Crystal & Symmetry & Method & Universal anisotropy index \\
\hline
Ti3Cr8Sr & P3m1 & ML-r2SCAN meta-GGA & 0.235 \\